ML-r²SCAN predicts that YRh₄In₃ (R3̄m, no. 166) has a rigidity modulus of 55 GPa.

ML-HSE predicts that a native Sn interstitial in Cs₂SnSe₃ (Imm2, no. 44) (remark: further charges may be stable) has a (+/0) thermodynamic transition level above the valence band edge of 1.33 eV.

ML-r²SCAN on a learned potential's paths predicts that Co migration by the interstitial mechanism in CoPt (P213) (path: the easiest) has an Em of 0.40 eV.

ML-r²SCAN+rVV10 gives the (1 0 3) face of SeO₂ (P4₁2₁2, no. 92) a surface formation energy of 0.45 J m-2.